- amorphous As47Sb26B27: ML-r²SCAN+rVV10 (remark: a learned potential made the glass) volumetric mass density 5.09 g/cc
- amorphous Si70La21Ba5P4 oxide: ML-r²SCAN+rVV10 (remark: a learned potential made the glass) volumetric mass density 3.45 g/cc
- amorphous Al0.74Ti0.17Hf0.09O1.63: ML-r²SCAN+rVV10 (remark: a learned potential made the glass) volumetric mass density 4.09 g/cc
- amorphous Ga58Ge27In15: ML-r²SCAN+rVV10 (remark: a learned potential made the glass) volumetric mass density 5.89 g/cc
- amorphous Ga0.53Sn0.25Si0.22O1.735: ML-r²SCAN+rVV10 (remark: a learned potential made the glass) volumetric mass density 4.90 g/cc
- amorphous Te82Ti18 oxide: ML-r²SCAN+rVV10 (remark: a learned potential made the glass) volumetric mass density 5.31 g/cc
- amorphous Ta66Zr18Y16 oxide: ML-r²SCAN+rVV10 (remark: a learned potential made the glass) volumetric mass density 7.13 g/cc
- amorphous SiMgOxNy (Si:Mg = 76:24, O:N = 61:39): ML-r²SCAN+rVV10 (remark: a learned potential made the glass) volumetric mass density 2.78 g/cc
- amorphous C13Mo83Ta4: ML-r²SCAN (remark: a learned potential made the glass) volumetric mass density 9.86 g/cc
- amorphous Sn58Zn22Hf16Ga4 oxide: ML-r²SCAN+rVV10 (remark: a learned potential made the glass) volumetric mass density 6.91 g/cc
- amorphous P43Al34Y23 oxide: ML-r²SCAN+rVV10 (remark: a learned potential made the glass) volumetric mass density 3.29 g/cc
- amorphous B12Hf21Ti67: ML-r²SCAN (remark: a learned potential made the glass) volumetric mass density 6.98 g/cc